Machine-learning estimates for possibly hypothetical materials:

compound, symmetry, case, functional, remark, result
"monoclinic Nb2O5(001)/cubic GeTe(100) heterojunction, lattice match 2", -, -, ML-r2SCAN+rVV10 with HSE06 band edges, -, valence band lineup (Nb2O5 measured from GeTe) -4.17 eV
BP(001) covered by CoSi, -, -, ML-DFT (r2SCAN), -, γ_int 1.81 J/m²
EuAg3BIrF6, P2_12_12, -, ML-DFT (r2SCAN), -, formation energy from the elements -2.10 eV per atom
GeRu2O6, Pbcn, -, ML-DFT (r2SCAN), -, predicted energy band gap 0.18 eV
HfZr3S8, R-3m, Sc on Hf's site, ML-DD-RSH-CAM, further charges may be stable, charge-state transition level (0/-1) referenced to the VBM 0.09 eV
BiSnIn(0001) slab, R-3m, -, an ML model of the study of adsorption in HSE06 (starting from r2SCAN+rVV10's structures), -, CO adsorption energy (HSE06) -0.01 eV
"InGaP (37.5% In)/InAlP (68.75% In) heterojunction, strained to GaSb (001)", -, -, ML-HSE06 with spin–orbit coupling, this method failed a lab check, conduction band lineup (In0.6875Al0.3125P measured from In0.375Ga0.625P) 0.33 eV
RhAgBaF6, P312, -, ML-DFT (r2SCAN), -, predicted energy band gap 2.59 eV
rhombohedral AgScO2(01-12) covered by orthorhombic Gd3NbO7(010), -, -, ML-r2SCAN+rVV10, this method failed a lab check, work of separation W_sep 1.20 J/m²
Sn2YLi, P4/nmm, -, ML-DFT (r2SCAN), -, formation energy from the elements -0.61 eV per atom
Sr5CoGe3(10-10) slab, P6_3/mcm, -, ML-DFT (r2SCAN), -, electron work function 2.74 eV
Na(110) deposited on β-NaFeO2-structured LiGaO2(010), -, -, ML-r2SCAN+rVV10 with HSE06 band edges, -, Schottky barrier Φn 0.81 eV
Al5RhY8, I-4, -, ML-DFT (r2SCAN), -, K0 60 GPa
TiWP2, Imm2, (010) surface, ML-DFT (r2SCAN), -, Ead of O using r²SCAN -1.98 eV
RuBiSe, P2_1/c, "S_Se, defect formation energy minimized over growth conditions", ML-r2SCAN with HSE06 band edges, further charges may be stable, defect formation energy E^f for a mid-gap Fermi level 0.20 eV
La3FeGa2, Pnnm, -, ML-DFT (r2SCAN), -, formation energy from the elements -0.36 eV per atom
Nb6Hf3Ba2C23, Immm, -, ML-DFT (r2SCAN), -, formation energy from the elements -0.29 eV per atom
ZnCu2GeS4, I-42m, -, ML-hybrid DFT (HSE06), -, total (electronic + ionic) dielectric constant 9.1
amorphous La69Zr20Si11 oxide, -, -, ML-r2SCAN+rVV10, a learned potential made the glass, modulus of elasticity 88 GPa
MoW2N5, P6_3/mmc, -, ML-DFT (r2SCAN), -, K0 296 GPa
Co3Zn on an amorphous HfO2 substrate, -, -, ML-DFT (r2SCAN), a learned potential made the glass; this method failed a lab check, effective workfunction Φ_eff 4.02 eV
Ca0.5Pb0.5TiO3/SrZr0.25Ti0.75O3 on LaAl0.75Bi0.25O3(001), -, -, an ML model of a dielectric-dependent hybrid with spin–orbit coupling, this method failed a lab check, valence band lineup (Ca0.5Pb0.5TiO3 measured from SrZr0.25Ti0.75O3) 1.57 eV
BaLu2CuO5, Pnma, "(011) surface, from the bulk band edges", ML-DFT (r2SCAN), -, E_vac − E_VBM 4.19 eV
orthorhombic InGaN2(100) [wurtzite (11-20)] covered by cubic ScAl3(110), -, -, ML-r2SCAN+rVV10 with HSE06 band edges, this method failed a lab check, Schottky barrier Φn -0.12 eV
GaZn2AgSe4, I-42m, -, ML-r2SCAN+rVV10, -, shear modulus G 23.4 GPa
V4BaO11, Cmc2_1, -, ML-r2SCAN+U, -, predicted energy band gap 2.26 eV
Sr4CoTaO8, Cmmm, -, ML-r2SCAN+U and HSE06, -, total (electronic + ionic) dielectric constant 15.6
AgAlSiS4, I-4, -, ML-r2SCAN+rVV10, -, hole effective mass 2.58 mₑ
PuY3Cs3Se8, R-3m, -, ML-r2SCAN+rVV10, -, hole effective mass 1.20 mₑ
Sr0.5Pb0.5SnO3/AgTaO3 on PbTiO3(001), -, -, an ML model of a dielectric-dependent hybrid with spin–orbit coupling, this method failed a lab check, valence band lineup (Sr0.5Pb0.5SnO3 measured from AgTaO3) 0.08 eV
InGaAs2(110) covered by ErPt3, -, -, ML-r2SCAN with HSE06 band edges, this method failed a lab check; 4f levels left out, Schottky barrier Φn 0.00 eV
Hf2Ti2SiGe, I4/mmm, -, ML-DFT (r2SCAN), -, predicted energy band gap 0.00 eV